Estimates for ideal, clean interfaces

| Crystal | Method | Remark | Interfacial work of separation [J/m2] |
|---|---|---|---|
| RbLuSe₂ (112̄0) (R3̄m) covered by BaS₃ (100) (P4̄2₁m) | ML-estimated r2SCAN+rVV10 | - | 0.55 |
| P63/mmc Be(10-11) on Pm-3m RbAu(110) | ML-estimated r2SCAN+rVV10 | this method failed a lab check: work of separation | 1.33 |
| PbS (100) (Fm3̄m) covered by CuAl₂ (211) (I4/mcm) | ML-estimated r2SCAN+rVV10 | this method failed a lab check: work of separation | 1.01 |
| MgO (100) (Fm3̄m) covered by PbF₄ (001) (I4/mmm) | ML-estimated r2SCAN+rVV10 | - | 1.1 |
| Gd₃GaO₆ (110) (Cmc2₁) covered by TiAl (101) (P4/mmm) | ML-estimated r2SCAN+rVV10 | this method failed a lab check: work of separation | 1.56 |
| B (011̄2) (R3̄m) covered by WB (001) (I4₁/amd) | ML-estimated r2SCAN+rVV10 | this method failed a lab check: work of separation | 3.27 |
| BaO₂ (110) (I4/mmm) covered by Ti₃O (101̄1) (P3̄1c) | ML-estimated r2SCAN+rVV10 | this method failed a lab check: work of separation | 5.96 |
| Sr (101̄0) (P6₃/mmc) covered by TaO₂ (110) (P4₂/mnm) | ML-estimated r2SCAN+rVV10 | - | 1.88 |
| SrIn₂P₂ (0001) (P6₃/mmc) covered by YPt₂ (111) (Fd3̄m) | ML-estimated r2SCAN+rVV10 | this method failed a lab check: work of separation | 2.51 |
| Cmcm Zr3AlN(010) on R-3m Ba3V2O8(01-15) | ML-estimated r2SCAN+rVV10 | this method failed a lab check: work of separation | 1.81 |
| PtGe₂ (010) (Pnnm) covered by NbGa₃ (112) (I4/mmm) | ML-estimated r2SCAN+rVV10 | - | 2.18 |
| NdPt₂ (110) (Fd3̄m) covered by LaH₂ (110) (Fm3̄m) | ML-estimated r2SCAN+rVV10 | - | 2.42 |
| P42/nmc HfO2(001) on Pm-3m ScF3(100) | ML-estimated r2SCAN+rVV10 | - | 1.43 |
| CeO₂ (111) (Fm3̄m) covered by Bi (0001) (R3̄m) | ML-estimated r2SCAN+rVV10 | this method failed a lab check: work of separation | 0.44 |
| I4/mmm TiAl3(112) on I4/mcm CuAl2(110) | ML-estimated r2SCAN+rVV10 | - | 2.56 |
| interface between Sn (100) and CoO-terminated PtCoO₂ (011̄1) | ML-estimated r2SCAN+rVV10 | this method has passed no lab check, and failed one on pairs that react | 1.93 |
| interface between Sb (0001) and TaB (111) | ML-estimated r2SCAN+rVV10 | this method has passed no lab check, and failed one on pairs that react | 1.48 |
| La (110) (Fm3̄m) covered by LuRh₂ (110) (Fd3̄m) | ML-estimated r2SCAN+rVV10 | - | 3.5 |
| MgPSe₃ (0001) (R3̄) covered by AgInSe₂ (103) (I4̄2d) | ML-estimated r2SCAN+rVV10 | - | 0.17 |
| KYS₂ (0001) (R3̄m) covered by BaMoO₄ (101) (I4₁/a) | ML-estimated r2SCAN+rVV10 | - | 0.9 |
| NiS (112̄0) (R3m) covered by NdS (100) (Fm3̄m) | ML-estimated r2SCAN+rVV10 | - | 1.88 |
| YAg (100) (Pm3̄m) covered by LaSn₃ (100) (Pm3̄m) | ML-estimated r2SCAN+rVV10 | - | 2.65 |
| Fm-3m Rh(100) on P63mc BeO(11-20) | ML-estimated r2SCAN+rVV10 | this method failed a lab check: work of separation | 0.96 |
| MgAu (100) (Pm3̄m) covered by ZrRu (111) (Pm3̄m) | ML-estimated r2SCAN+rVV10 | - | 3.14 |